A fitted model's guesses for materials that may not exist (not simulated directly).

crystal & space group & theory & elastic stiffness C13 [GPa] \\
\hline
Ba13Nb14O42 & P-1 & ML-DFT (r2SCAN) & 115 \\